Estimates, from a fitted model

Each compound, then its ML-estimated total thermal conductivity [W/(m K)]
monoclinic FeTa3Se10 (P2_1/m) 1.6
KLi5Se3 3.6
NbSbF 9
cubic ZnAl0.07Ga1.93O4 (Fd-3m) 9
Eu0.06Ce0.94RuPO 3.3
BaBiGaO4 1.5
PdCl 5.7
Nb4Si0.25Ge0.75Te4 1.0
CaSe2Zn2 2.5
CeS2P2 2.0
NiSb2Se4 1.0
Hf3Sb4 6.2
HoPdSb 2.7
cubic Cl0.03Ru0.97Se1.95 (Pa-3) 9
CeHo2Cu2Ag2Ge4 16
KTb(WO4)2 2.8
PdRhSb 15
AlPtSn 58
FeRh0.98Co0.02TeO6 9
Cs6Mn4Ni3S13 1.2
orthorhombic LaNaBaSi3O9 (P2_12_12_1) 1.4
RhSrP 14
NaBiS1.77Se0.23 0.66
K1.4Na0.6TeS3 0.79